These calculated values have been blurred a little, so none is exact.

Entry for iron sitting on aluminum or gallium sites where the Al0.25Ga0.75As layer meets the underlying GaAs(001) (1.56×10¹⁴ per cm²): approximate HSE06 hybrid DFT energy to transfer the dopant from the GaAs interior to the interface = 0.00 eV.
For the E(d = 4.77 Å) − E(nearest pair) for q = -1 (lowest found) for Sr_Hf-F_O in baddeleyite-type hafnium oxide, the approximate r2SCAN meta-GGA value is about 0.65 eV.
For a system consisting of the Sb2S3(101)/LiF(100) interface, the approximate r²SCAN+rVV10 with HSE06 band edges valence band offset ΔEv (positive if lower in LiF) is 3.26 eV.
The charge-state transition level (2+/+) referenced to the VBM that approximate HSE06 hybrid DFT assigns to V_O-Ga_Hf in ordered Hf0.5Zr0.5O2 (Pc, #7, an ordered alloy) is about 0.21 eV.
The approximate HSE06 hybrid DFT functional places the metastable charge-state transition level (-/2-) under the CBM for Zr_La-Si_La in hexagonal lanthanum oxide (P-3m1, #164) (remark: the host may rearrange around Si_La–Zr_La(-2)) at 0.65 eV.
With approximate HSE06 hybrid DFT, the metastable charge-state transition level (7+/6+) under the CBM for C on O's site next to S on O's site in monoclinic HfO2 (P21/c) (remark: C_O–S_O(+6) may not be converged; a level of C_O–S_O may be missing) is 5.9 eV.
[approximate r2SCAN meta-GGA] The segregation energy at the most favourable site for Br dissolved in Ru at 500 K is about -2.08 eV.
With approximate r²SCAN with HSE06 band edges, the Schottky barrier to the valence band for Pd2Ge/GaN(0001) (remark: this method failed its lab check) is 2.02 eV.
The highest solute-jump saddle-point energy Esp obtained with approximate HSE06 hybrid DFT for diffusion of the Mg_Sn-V_Sn complex in rutile tin dioxide (q = -6) (remark: r2SCAN's barrier changed by -0.51 eV from the smaller supercell to the larger, so it may not be converged in the cell's size; The guest and the vacancy have formal charges of one sign, so they may repel, and be kept together only by the definition; In r2SCAN a form with the empty site further from the guest, or the host further rearranged, lies up to 1.0 eV below the lowest compact form; In r2SCAN, at the lowest form, a mostly filled level lies 0.35 eV above the host's conduction edge, so with that method's gap the defect may not hold this charge there) is about 1.94 eV.
The approximate r2SCAN meta-GGA binding energy (As_Si^- + Hf_Si^0 -> (As_Si-Hf_Si)^-, isolated defects minus complex) for Hf_Si-As_Si in low quartz (silica) (remark: As_Si–Hf_Si(-1) has rearranged away from the named sites; the host may rearrange around As_Si–Hf_Si(-1)) is 1.0 eV.
According to approximate HSE06 hybrid DFT, the binding energy (Fermi energy at the conduction band edge, isolated defects minus complex) for Y_Zr-La_Zr in ordered Hf0.5Zr0.5O2 (Pc, #7, an ordered alloy) equals about -0.2 eV.
Note on As on N's site next to Sc on Ga's site in wurtzite GaN (P63mc): E(d = 3.23 Å) − E(nearest pair) for q = 0 (lowest found) with approximate r2SCAN meta-GGA is about -0.6 eV.
For the W_sep for Sr2PdO3(001)/tetragonal ZrO2(100), the approximate r²SCAN+rVV10 value is 1.6 J/m².
